# Values estimated by a neural network

We ran ML-r2SCAN on SrTa21Al6Ni [I4/mmm, no. 139] and found that its σ_abs/V for a small spherical nanoparticle in water at λ = 700–1350 nm is 4.49 μm²/μm³.